Source of all values: a machine-learned model estimating the named method's output, not calculations or measurements. Some random noise has been added.

The value we adopt for the estimated r2SCAN+rVV10 relaxed separation energy per unit area of the Na(110)/rhombohedral perovskite-type LaAlO3(11-20) interface with Ti at 0.83 monolayer coverage (remark: this method failed a lab check: a work of adhesion's change between two substrates) is 0.9 J/m².
For the relaxed adhesion energy (work per area to split the interface, minimized over which surface keeps the impurity) of Pb(001) bonded to N-ended Ti3AlN(001) (antiperovskite structure) with Cl at 0.55 monolayer coverage in between (remark: not checked against measurements), estimated r2SCAN yields about 0.17 J/m².
Here the relaxed separation work for a layer of NiAl(110) on a substrate of Li2O(110) (antifluorite structure) with N at an areal density of 9.1 nm^-2 sandwiched between them (remark: this method failed a lab check: a work of adhesion's change between two substrates) is given by estimated r2SCAN+rVV10 as 2.1 J/m².
The relaxed separation work that estimated r2SCAN+rVV10 assigns to a layer of Au(111) on a substrate of rutile-type RuO2(100) with 9.3 atoms/nm² of H sandwiched between them (remark: this method has passed no lab check, and failed one on pairs that react) is about 0.2 J/m².
System: the Ag(111)/VN(001) (rock salt structure) stack with Cl at 3.6 atoms per nm² between the layers (remark: this method has passed no lab check, and failed one on pairs that react); functional: estimated r2SCAN+rVV10; work of separation after relaxation: 0.9 J/m².
The estimated r2SCAN+rVV10 data give the work of separation for Sn-ended 211 MAX-type Zr2SnC(0001) coated with Na(110), with 13.8 atoms/nm² of S at the boundary (remark: this method has passed no lab check, and failed one on pairs that react) as 0.2 J/m².
The predicted relaxed interfacial work of separation for the In(101)-on-Nb-ended NbB2(0001) (aluminium diboride structure) interface carrying 6.7 O atoms per square nanometre (remark: this method has passed no lab check, and failed one on pairs that react), using estimated r2SCAN+rVV10, is 1.6 J/m².
The entry for VC(001) (rock salt structure) coated with Cr(110), with S at a coverage of 0.58 ML at the boundary (remark: this method has passed no lab check, and failed one on pairs that react) records the estimated r2SCAN+rVV10 work of separation (relaxed, with the impurity staying on whichever surface gives the lower energy) as about 0.6 J/m2.
For reference, the estimated r2SCAN impurity-modified work of separation for the Ga(010)/WSi-ended W5Si3-type W5Si3(110) junction incorporating S at an areal density of 7.0 nm^-2 (remark: not checked against measurements) is 0.7 J/m².
Method: estimated r2SCAN; property: relaxed interfacial work of separation; structure: Bi(0001) on MoO2(-101) (tugarinovite structure) with 3.0 atoms/nm² of S where the two meet (remark: not checked against measurements); value: 0.03 J/m2.
